Estimates from a network trained on simulations for real and hypothetical materials (not simulated directly)

When the (10-10) surface of Ni5P2 [P6_3cm] is calculated with ML-r²SCAN, the work function φ is 4.9 eV.